Crystal & Functional & Remark & Formation energy per atom [eV atom⁻¹] \\
\hline
a-Ge36Sb30Se34 & ML-r2SCAN+rVV10 & a learned potential made the glass & 0.0 \\
W58Fe20P22 metallic glass & ML-DFT (r2SCAN) & a learned potential made the glass & 0.1 \\
Fe64Co24Mg12 metallic glass & ML-DFT (r2SCAN) & a learned potential made the glass & 0.1 \\
a-(Ta2O5)0.82(La2O3)0.18 & ML-r2SCAN+rVV10 & a learned potential made the glass & -3.2 \\
Ca56Ta28W16 metallic glass & ML-DFT (r2SCAN) & a learned potential made the glass & 0.3 \\
a-Zr0.8W0.2O1.1N0.733 & ML-r2SCAN+rVV10 & a learned potential made the glass & -2.6 \\
a-LaAlOxNy (La:Al = 68:32, O:N = 95:5) & ML-r2SCAN+rVV10 & a learned potential made the glass & -3.4 \\
Fe83K11La6 metallic glass & ML-DFT (r2SCAN) & a learned potential made the glass & 0.2 \\
a-Si0.97Al0.03O0.931N0.703 & ML-r2SCAN+rVV10 & a learned potential made the glass & -2.0 \\
a-Ti40Si19H41 (1.552 g/cc) & ML-r2SCAN+rVV10 & a learned potential made the glass & -0.4 \\
a-Sb17Te69Se14 & ML-r2SCAN+rVV10 & a learned potential made the glass & 0.0 \\
Fe57Sn19Ni11B13 metallic glass & ML-DFT (r2SCAN) & a learned potential made the glass & 0.1 \\
W68Nb32 metallic glass & ML-DFT (r2SCAN) & a learned potential made the glass & 0.3 \\
a-(SiO2)0.518(Al2O3)0.176(MgO)0.306 & ML-r2SCAN+rVV10 & a learned potential made the glass & -3.0 \\
a-(Ta2O5)0.31(La2O3)0.278(TiO2)0.413 & ML-r2SCAN+rVV10 & a learned potential made the glass & -3.4 \\
a-Ga12Ge11Se77 & ML-r2SCAN+rVV10 & a learned potential made the glass & -0.2 \\
W47Ta46Co7 metallic glass & ML-DFT (r2SCAN) & a learned potential made the glass & 0.2 \\
amorphous Si60B40 oxynitride with 53% N & ML-r2SCAN+rVV10 & a learned potential made the glass & -1.8 \\
a-(Y2O3)0.51(Nb2O5)0.49 & ML-r2SCAN+rVV10 & a learned potential made the glass & -3.4 \\
a-Ag31Si50Sb19 & ML-r2SCAN+rVV10 & a learned potential made the glass & 0.3 \\
amorphous As30In5Se65 & ML-r2SCAN+rVV10 & a learned potential made the glass & -0.1 \\
a-(Ta2O5)0.532(HfO2)0.413(La2O3)0.056 & ML-r2SCAN+rVV10 & a learned potential made the glass & -3.3 \\
Fe89Ni5B6 metallic glass & ML-DFT (r2SCAN) & a learned potential made the glass & 0.1 \\
a-(La2O3)0.307(SiO2)0.471(HfO2)0.222 & ML-r2SCAN+rVV10 & a learned potential made the glass & -3.5 \\
a-Ge46P26Se28 & ML-r2SCAN+rVV10 & a learned potential made the glass & 0.0 \\
a-Lu32Ge34Sb34 & ML-r2SCAN+rVV10 & a learned potential made the glass & -0.4 \\
Fe60Co16B24 metallic glass & ML-DFT (r2SCAN) & a learned potential made the glass & 0.0 \\
amorphous Zn71Si29 & ML-DFT (r2SCAN) & a learned potential made the glass & 0.2 \\
a-Ti33Te44S23 & ML-r2SCAN+rVV10 & a learned potential made the glass & -0.7 \\
amorphous B66Sr21Si13 oxide & ML-r2SCAN+rVV10 & a learned potential made the glass & -2.8 \\
a-(SiO2)0.749(Al2O3)0.07(ZrO2)0.128(MgO)0.053 & ML-r2SCAN+rVV10 & a learned potential made the glass & -3.1 \\
a-(La2O3)0.296(ZrO2)0.474(Sc2O3)0.185(HfO2)0.044 & ML-r2SCAN+rVV10 & a learned potential made the glass & -3.7 \\